{"formula": "Pb (111) on top of ScPO4 (100)", "xc": "ML-r2SCAN+rVV10 with HSE06 band edges", "Schottky barrier Φn [eV]": 1.73}
{"formula": "W(110) on BaO-ended BaZrO3(001) (cubic perovskite structure)", "xc": "ML-r2SCAN+rVV10 with HSE06 band edges", "Schottky barrier Φn [eV]": 0.88}
{"formula": "Ga(010) on MgF2(110) (rutile structure)", "xc": "ML-r2SCAN+rVV10 with HSE06 band edges", "Schottky barrier Φn [eV]": 2.93}
{"formula": "Pt3Sn(111) on PbWO4(101) (scheelite structure)", "xc": "ML-r2SCAN+rVV10 with HSE06 band edges", "Schottky barrier Φn [eV]": 2.40}
{"formula": "W (110) on top of LaInO3 (001)", "xc": "ML-r2SCAN+rVV10 with HSE06 band edges", "Schottky barrier Φn [eV]": 0.89}
{"formula": "Fe (110) on top of LiNbO3 (11−20)", "xc": "ML-r2SCAN+rVV10 with HSE06 band edges", "Schottky barrier Φn [eV]": 0.94}
{"formula": "CuAu (101) on top of NaTaO3 (010)", "xc": "ML-r2SCAN+rVV10 with HSE06 band edges", "Schottky barrier Φn [eV]": 0.88}
{"formula": "Fe(110) on LaInO3(100) (orthorhombic perovskite structure)", "xc": "ML-r2SCAN+rVV10 with HSE06 band edges", "Schottky barrier Φn [eV]": 1.01}
{"formula": "Co (0001) on top of LaOBr (001)", "xc": "ML-r2SCAN+rVV10 with HSE06 band edges", "Schottky barrier Φn [eV]": 1.42}
{"formula": "Ir (001) on top of LiCl (001)", "xc": "ML-r2SCAN+rVV10 with HSE06 band edges", "Schottky barrier Φn [eV]": 4.23}
{"formula": "Au(001) on LaInO3(001) (orthorhombic perovskite structure)", "xc": "ML-r2SCAN+rVV10 with HSE06 band edges", "Schottky barrier Φn [eV]": 2.17}
{"formula": "CuPd (110) on top of LiGaO2 (010)", "xc": "ML-r2SCAN+rVV10 with HSE06 band edges", "Schottky barrier Φn [eV]": 1.99}
{"formula": "In (101) on top of YAlO3 (001)", "xc": "ML-r2SCAN+rVV10 with HSE06 band edges", "Schottky barrier Φn [eV]": 3.24}
{"formula": "Cu3Au (111) on top of K-terminated KMgF3 (001)", "xc": "ML-r2SCAN+rVV10 with HSE06 band edges", "Schottky barrier Φn [eV]": 5.72}
{"formula": "Pd (001) on top of Ti-terminated CaTiO3 (010)", "xc": "ML-r2SCAN+rVV10 with HSE06 band edges", "Schottky barrier Φn [eV]": 1.00}
{"formula": "TiAl (101) on top of α-cristobalite-type SiO2 (101)", "xc": "ML-r2SCAN+rVV10 with HSE06 band edges", "Schottky barrier Φn [eV]": 3.28}
{"formula": "Ce (001) on top of BAs (110)", "xc": "ML-r2SCAN+rVV10 with HSE06 band edges", "Schottky barrier Φn [eV]": 1.43}
{"formula": "Co (0001) on top of Cu2O (111)", "xc": "ML-r2SCAN+rVV10 with HSE06 band edges", "Schottky barrier Φn [eV]": 0.94}
{"formula": "Cu (111) on top of polar orthorhombic hafnia-type ZrO2 (100)", "xc": "ML-r2SCAN+rVV10 with HSE06 band edges", "Schottky barrier Φn [eV]": 1.38}
{"formula": "Ba (110) on top of Sb2O3 (100)", "xc": "ML-r2SCAN+rVV10 with HSE06 band edges", "Schottky barrier Φn [eV]": 0.29}
{"formula": "Cu3Au (111) on top of WO3 (001)", "xc": "ML-r2SCAN+rVV10 with HSE06 band edges", "Schottky barrier Φn [eV]": 0.27}
{"formula": "Ir (001) on top of PbF2 (111)", "xc": "ML-r2SCAN+rVV10 with HSE06 band edges", "Schottky barrier Φn [eV]": 3.01}
{"formula": "Rh(001) on SnO2(100) (rutile structure)", "xc": "ML-r2SCAN+rVV10 with HSE06 band edges", "Schottky barrier Φn [eV]": 0.13}
{"formula": "CuZn (110) on top of Li2CO3 (001)", "xc": "ML-r2SCAN+rVV10 with HSE06 band edges", "Schottky barrier Φn [eV]": 4.09}
{"formula": "Sb (0001) on top of SrO (001)", "xc": "ML-r2SCAN+rVV10 with HSE06 band edges", "Schottky barrier Φn [eV]": 3.51}
{"formula": "CuPd (110) on top of Ca-terminated CaTiO3 (010)", "xc": "ML-r2SCAN+rVV10 with HSE06 band edges", "Schottky barrier Φn [eV]": 1.50}
{"formula": "W (110) on top of MgTiO3 (0001)", "xc": "ML-r2SCAN+rVV10 with HSE06 band edges", "Schottky barrier Φn [eV]": 0.63}
{"formula": "Co (0001) on top of LaGaO3 (010)", "xc": "ML-r2SCAN+rVV10 with HSE06 band edges", "Schottky barrier Φn [eV]": 2.69}
{"formula": "Zn (0001) on top of MgF2 (100)", "xc": "ML-r2SCAN+rVV10 with HSE06 band edges", "Schottky barrier Φn [eV]": 2.16}
{"formula": "Ir (001) on top of Y2Si2O7 (110)", "xc": "ML-r2SCAN+rVV10 with HSE06 band edges", "Schottky barrier Φn [eV]": 2.89}
{"formula": "Pt (001) on top of Si2N2O (110)", "xc": "ML-r2SCAN+rVV10 with HSE06 band edges", "Schottky barrier Φn [eV]": 4.62}
{"formula": "Pt (001) on top of LiGaO2 (100)", "xc": "ML-r2SCAN+rVV10 with HSE06 band edges", "Schottky barrier Φn [eV]": 2.23}